Surrogate-model predictions

P-3m1 Sc2C(01-11) on P-6m2 ZrTe(11-20) was studied in ML-r2SCAN+rVV10, where its W_sep equals 1.64 J/m2. Within ML-r2SCAN+rVV10, FeP2(010) covered by Pd3Sn(111) (remark: this method failed a lab check: work of separation) is found to have a W_sep of 2.73 J/m2. Within ML-r2SCAN+rVV10, Sr2ZnN2(001) covered by SmRh(100) (remark: this method failed a lab check: work of separation) is found to have a W_sep of 1.79 J/m2. Within ML-r2SCAN+rVV10, F-43m LiZnP(110) on I-42d CuGaSe2(101) is found to have a W_sep of 0.66 J/m2. Within ML-r2SCAN+rVV10, Mo2B(101) covered by PtSn2(111) is found to have a W_sep of 2.47 J/m2. Within ML-r2SCAN+rVV10, P3121 GaAsO4(01-12) on I4/mmm Sr4As2O(001) is found to have a W_sep of 1.15 J/m2. TiB2(10-12) covered by V3S(110) was studied in ML-r2SCAN+rVV10, where its W_sep equals 4.21 J/m2. RbLaS2(0001) covered by Cs(111) was studied in ML-r2SCAN+rVV10 (remark: this method failed a lab check: work of separation), where its W_sep equals 0.52 J/m2. Within ML-r2SCAN+rVV10, SrTiN2(001) covered by CaO(100) is found to have a W_sep of 0.59 J/m2. Rh(100) covered by BaMoO3(100) was studied in ML-r2SCAN+rVV10, where its W_sep equals 2.75 J/m2. Within ML-r2SCAN+rVV10, Pn-3m SiC2N4(100) on R3m MoS2(0001) is found to have a W_sep of 0.25 J/m2. Sr(111) bonded to Nb2O5(111) was studied in ML-r2SCAN+rVV10 (remark: this method failed a lab check: a work of adhesion's change between two substrates), where its W_sep equals 1.86 J/m2.